Output of a DFT surrogate for materials that may not exist (not calculations):

formula & symmetry & system & method & result \\
\hline
(010) Zn$_{5}$Pt$_{6}$Mn surface & Cmmm & - & an ML model of the study of adsorption in HSE06+D4 (starting from r2SCAN's structures) & ΔE$_{ads}$ of H (HSE06-D4) -0.61 eV \\
BaZrN2 & P4/nmm & (001) surface & ML-RPBE & hydrogen adsorption energy calculated with the RPBE functional -0.11 eV \\
(1$\bar{1}$0) Mo$_{6}$LaSe$_{4}$Te$_{4}$ surface & P1 & - & an ML model of the study of adsorption in HSE06+D4 (starting from r2SCAN's structures) & energy of adsorption of CO from the D4-corrected HSE06 hybrid functional -1.27 eV \\
Ta2N & Pnnm & (100) surface & ML-RPBE & hydrogen adsorption energy calculated with the RPBE functional -0.90 eV \\